Values estimated by a neural network for materials that may not exist (not simulated directly):

Formula & Symmetry & Method & Result \\
\hline
Sn4As3Te & C2/m & ML-r2SCAN+rVV10 & imaginary part of the dielectric constant due to interband transitions at 5 eV 3.4 \\
InCr(CF4)F2 & P1 & ML-r2SCAN+U shifted to the HSE06 gap & ideal solar cell efficiency η (thickness L = 0.5 μm, direct absorption) 0 % \\
Rb3K2InI6 & C2/m & ML-r2SCAN+rVV10 & predicted minimum vertical band gap in the presence of SOC 3.3 eV \\
ZrH$_6$F$_6$N$_3$Sb & R$\bar{3}$m, rhombohedral & ML-r2SCAN+rVV10 & band-gap shift per unit pressure -55 meV/GPa \\